The following values are all machine-learning estimates of the named functional's results, rather than calculations or measurements. Some random noise has been added.

Modelling Ru on Al's site next to interstitial Cu in α-Al2O3 (R-3c) with estimated HSE06, one finds that the binding energy (positive if they attract) (between neutral defects) is 1.92 eV.
The estimated HSE06 number for the binding energy of the complex (neutral pair from neutral constituents, isolated defects minus complex) of a Mn interstitial defect adjacent to a Mn interstitial defect in zinc-blende Si0.5Ge0.5 (F-43m, compositionally ordered alloy) is 1.7 eV.
Modelling the Pd(001)/CaO(001) (rock salt structure) interface with 7.0e14 P atoms per square centimetre (remark: not checked against measurements) with estimated r2SCAN, one finds that the separation energy per unit area (after relaxation, impurity kept on the side that minimizes the energy) is about 0.5 J/m^2.
The estimated HSE06 value of the pair binding energy (isolated defects minus complex) for neutral defects for interstitial W next to interstitial Zn in bixbyite In2O3 (Ia-3) is 0.00 eV.
Applied to an interstitial Pd atom at the Ge(001) face beneath a layer of Rh (remark: an idealized interface), estimated r2SCAN gives the segregation energy (energy change on moving the dopant from inside the semiconductor to its most stable interface site) as -1.7 eV.
With the estimated r2SCAN functional, the work of separation (relaxed, with the impurity staying on whichever surface gives the lower energy) for Mo(110) on Ru-ended RuSi(111) (caesium chloride structure) with Cr impurities at 5.1e14 cm⁻² between them (remark: not checked against measurements) works out to 4.4 J/m^2.
At the estimated r2SCAN level, the work of separation (relaxed, with the impurity staying on whichever surface gives the lower energy) for the Pt(111)/O-ended PtCoO₂(0001) (delafossite structure) stack with 10.4 atoms of S per square nanometre between the layers (remark: not checked against measurements) is 0.3 J/m^2.
Turning to zirconium replacing tungsten next to copper replacing tungsten (Zr_W–Cu_W) in 2H-WSe2 (P63/mmc, No. 194), the estimated HSE06 binding energy for neutral defects (energy cost of separating the pair) amounts to 0.1 eV.
In the estimated HSE06 description of the silicon-nickel pair (Si_O–Ni_Zr) in baddeleyite (ZrO₂), the E_bind (energy cost of separating the pair) for neutral pair from neutral constituents is 5.3 eV.
In this work, the binding energy (neutral defects, isolated defects minus complex) for Si on O's site next to Si on Zr's site in monoclinic ZrO2 (P21/c) at the estimated HSE06 level is 1.86 eV.
System: the Ni_i defect at the interface that Si(111) forms with V₃B₂ (remark: an idealized interface); functional: estimated r2SCAN; segregation energy (minimum dopant energy over interface sites minus its energy within the semiconductor): -1.8 eV.
For Ag on W's site next to N on Se's site in 2H-WSe2 (P63/mmc), the Eb (neutral pair from neutral constituents, isolated defects minus complex) at the estimated HSE06 level of theory is about 0.3 eV.
The association energy (positive if bound) for neutral pair from neutral constituents for Fe_{Si}-S_{Ge} in zinc-blende Si₀.₅Ge₀.₅ (long-range-ordered alloy), according to estimated HSE06, is about 2.2 eV.
Evaluating the incremental interstitial binding energy for one Zr atom in an interstitial position added to a single GaV defect in diamond cubic Si (Fd-3m, cubic) (remark: all defects neutral) with estimated HSE06 gives 3.1 eV.
